- La3YO6 (space group Ia-3), (110) surface: ML-r2SCAN surface energy γ 0.95 J/m2
- SrBiO2Br (space group Cmcm), calcium atom occupying a bismuth lattice site: ML-DD-RSH-CAM (remark: further charges may be stable) E(0/-) - E_VBM 1.48 eV
- bixbyite-type Sc2O3 (110)–W (110) interface: ML-r²SCAN+rVV10 (remark: this method failed a lab check) W_sep 1.68 J/m2
- Ti2CO2 (space group Cm): ML-r²SCAN+rVV10 predicted energy gap 0.00 eV